Surrogate-model predictions

Task: estimate the ML-estimated hybrid DFT (HSE06) result for a complex of the Ti self-interstitial and a Si atom occupying an O lattice site in anatase (titanium dioxide) (remark: shallow levels aren't counted).
Answer: charge-state transition level (4+/8+) referenced to the VBM 2.45 eV

Task: estimate the ML-hybrid DFT (HSE06) result for a complex of a Mg atom occupying a Hf lattice site and a Fe atom occupying a Hf lattice site in ordered Hf0.5Zr0.5O2 (Pc) (an ordered alloy) (remark: shallow levels aren't counted).
Answer: charge-state transition level (+/2+) referenced to the VBM 0.5 eV

Q: What does ML-hybrid DFT (HSE06) give for a complex of an O vacancy and a C atom occupying an O lattice site in alpha-quartz germania (P3121) (remark: shallow levels aren't counted)?
A: The charge-state transition level (-/0) referenced to the VBM is 4.35 eV.

Q: What does surrogate hybrid DFT (HSE06) give for a complex of a Mg atom occupying a Ga lattice site and a Ca atom occupying a Ga lattice site in cubic gallium arsenide (remark: shallow levels aren't counted)?
A: The charge-state transition level (-/0) referenced to the VBM is 0.07 eV.

Task: estimate the ML-hybrid DFT (HSE06) result for a complex of an interstitial C atom and a substitutional As dopant in diamond-cubic germanium (Fd-3m) (remark: shallow levels aren't counted).
Answer: charge-state transition level (-/0) referenced to the VBM 0.61 eV

Task: estimate the surrogate hybrid DFT (HSE06) result for a complex of a Zn atom occupying a C lattice site and a Pd atom occupying a C lattice site in 4H-silicon carbide (remark: shallow levels aren't counted).
Answer: charge-state transition level (+/2+) referenced to the VBM 0.49 eV

Q: What does surrogate hybrid DFT (HSE06) give for a complex of a Sn atom occupying a Si lattice site and a Sb atom occupying a Si lattice site in β-silicon nitride (remark: shallow levels aren't counted)?
A: The charge-state transition level (-/+) referenced to the VBM is 3.41 eV.

Task: estimate the surrogate hybrid DFT (HSE06) result for a complex of a Sn atom occupying a Ga lattice site and a Li atom occupying an In lattice site in IGZO (InGaZnO4) (P2/m) (an ordered alloy) (remark: shallow levels aren't counted).
Answer: charge-state transition level (+/2+) referenced to the VBM 0.04 eV

Q: What does surrogate hybrid DFT (HSE06) give for a complex of an In atom occupying a Ca lattice site and a C atom occupying a F lattice site in calcium fluoride (CaF2) (Fm-3m) (remark: shallow levels aren't counted)?
A: The charge-state transition level (+/2+) referenced to the VBM is 4.02 eV.

Q: What does ML-hybrid DFT (HSE06) give for a complex of the Zr self-interstitial and an interstitial vanadium atom in monoclinic zirconium dioxide (remark: shallow levels aren't counted)?
A: The charge-state transition level (2+/3+) referenced to the VBM is 3.55 eV.

Task: estimate the ML-hybrid DFT (HSE06) result for a complex of a Li atom occupying an Al lattice site and an Ag atom occupying an Al lattice site in alpha-aluminum oxide (R-3c) (remark: shallow levels aren't counted).
Answer: charge-state transition level (-/0) referenced to the VBM 1.31 eV

Q: What does ML-hybrid DFT (HSE06) give for a complex of a Ga atom occupying a N lattice site and a Ca atom occupying an Al lattice site in wurtzite aluminum nitride (remark: shallow levels aren't counted)?
A: The charge-state transition level (3-/2-) referenced to the VBM is 5.1 eV.

Q: What does ML-estimated hybrid DFT (HSE06) give for a complex of a P atom occupying a Hf lattice site and a Ca atom occupying a Hf lattice site in baddeleyite-type hafnia (remark: shallow levels aren't counted)?
A: The charge-state transition level (3-/-) referenced to the VBM is 4.51 eV.

Task: estimate the surrogate hybrid DFT (HSE06) result for a complex of an interstitial Cl atom and a Be atom occupying a Ga lattice site in beta-gallium(III) oxide (remark: shallow levels aren't counted).
Answer: charge-state transition level (-/0) referenced to the VBM 3.4 eV

Task: estimate the ML-predicted hybrid DFT (HSE06) result for Fe on Al's site next to interstitial N in zinc-blende AlAs (F-43m) (remark: shallow levels aren't counted).
Answer: charge-state transition level (-/0) referenced to the VBM 1.11 eV

Q: What does ML-estimated hybrid DFT (HSE06) give for a complex of a P atom occupying a Zn lattice site and an O atom occupying a Se lattice site in zinc-blende ZnSe (F-43m) (remark: shallow levels aren't counted)?
A: The charge-state transition level (0/+) referenced to the VBM is 1.74 eV.